These calculated values have been blurred a little, so none is exact

1. scandium(III) oxide in Ia$\bar{3}$, La$_{\mathrm{i}}$ diffusion, bixbyite, +3 charge state: approximate r²SCAN E$_{mig}$ for 3D diffusion 2.73 eV
2. aluminium oxide in C2/m, Co$_{\mathrm{i}}$ diffusion, θ-phase, neutral, unpaired electrons: 1: approximate HSE06 migration energy along [0 1 0] 0.1 eV